Machine-learning estimates, not calculations

Within estimated HSE06 hybrid DFT, the (Ca_C–Ga_C) defect complex in zinc-blende SiC (remark: shallow levels aren't counted) is found to have a transition level above valence band (+1/0) of 1.1 eV.

Within surrogate HSE06 hybrid DFT, Mo migration by the interstitial mechanism in Al2O3 [R-3c] (corundum, charge 0) is found to have a migration barrier of 2.72 eV.